Surrogate-model predictions

SrWO4(112) [I41/a] covered by W5Si3(110) [I4/mcm] by surrogate r2SCAN+rVV10 (remark: this method failed a lab check: work of separation) → work of interfacial separation 1.21 J/m²